formula & functional & remark & Schottky barrier Φ_n [eV] \\
\hline
P4/mmm Ba2Nb5O9(001) on R-3m NaScO2(10-14) & ML-r2SCAN+rVV10 with HSE06 band edges & this method failed a lab check & 2.31 \\